Estimated by a model fitted to DFT

{"compound": "alpha-quartz silicon(IV) oxide", "system": "complex formed by hydrogen at an interstitial site and vanadium at an interstitial site", "method": "surrogate hybrid DFT (HSE06)", "binding energy for H_{i}⁻ + vanadium_{i}⁺ → (H_{i}-vanadium_{i})⁰ (positive if bound) [eV]": 2.47}
{"compound": "4H-carborundum", "system": "complex formed by a lithium-for-carbon substitution and chlorine at an interstitial site", "method": "estimated hybrid DFT (HSE06)", "binding energy for Li_{C}³⁻ + Cl_{i}⁺ → (Li_{C}-Cl_{i})²⁻ (positive if bound) [eV]": 2.71}
{"compound": "monoclinic hafnium dioxide", "system": "complex formed by a phosphorus-for-oxygen substitution and a titanium-for-hafnium substitution", "method": "ML-predicted hybrid DFT (HSE06)", "binding energy for P_{O}⁻ + Ti_{Hf}⁰ → (P_{O}-Ti_{Hf})⁻ (positive if bound) [eV]": 0.74}